# Estimates from a network trained on simulations for materials that may not exist (not calculations)

1. silver, dilute solid solution of ruthenium: ML-r2SCAN heat of solution from its element 2.0 eV